Estimated by a model fitted to DFT

polar orthorhombic HfO2 (Pca21), 1NN complex of In at a site normally held by Hf with an interstitial O atom by ML-estimated HSE06 -> neutral-state association energy 0.65 eV